Estimates, from a fitted model

For each compound: ML-estimated average volume per atom [Å³]; ML-estimated Debye temperature θ_D [K]
Be2CaN2O8 | 11.2, 464
CsMnS3 | 28, 182
Ba2O10RbTa3 | 15.0, 356
Ba2P2Se3O13 | 14.9, 302
DyGe4Ru3 | 16.4, 330
Ba0.03Sr0.97Ga2Rh2 | 19.6, 254
Cs3FeSe3 | 38, 126
Ba1.9Sr0.1LiReN4 | 16.9, 291
Cd13Nd3Rh4 (Pm-3n) | 21, 220
Al2CaH12Ir2O14 | 8.2, 487
BaNb3S6 | 21, 312
Ag2HgS2O6 | 14.9, 194
Cu2NdSi2 | 16.3, 417
ErHO5Se | 11.9, 357
YbAl0.4Ga1.6Ni | 17.0, 280
BrCsS3 (Pmna) | 32, 131
Ho0.97Gd0.03AgSb2 | 24, 223
TaH6C2SeCl5 | 17.1, 171
Pt5TlB | 15.0, 213
Ga4.85In0.15GePb4S12 | 24, 217
CsB5.6Ge0.4H6 | 13.0, 269
CaAs2H6C6Br0.2Cl1.8O | 14.5, 228
Sm4C2N2O7 | 14.1, 344
LaAsPt | 22, 238
NaP0.8I0.2F6 | 14.1, 241
B12Li | 7.5, 1261
BrLa2O9V2 | 15.0, 361
NaV4In3Br2O20 | 15.2, 321
NdHf3F15 | 14.1, 329
H8I2MnO4 (P2_1/c) | 13.8, 213
CaSm0.1Eu0.9O3 | 14.1, 405
BaPr2CoO5 | 15.0, 343